A fitted model's guesses for known or invented materials (not first-principles results):

Cd2SnPb3O3F6 [C2/m] (at 300 K) was studied in ML-r2SCAN+rVV10, where its median τ_ph (heat carriers) equals 5.6 ps.
Within ML-r2SCAN+U shifted to the HSE06 gap, Li2MnWO6 [R3, No. 146] is found to have a direct absorption onset at α = 1 μm⁻¹ of 2.92 eV.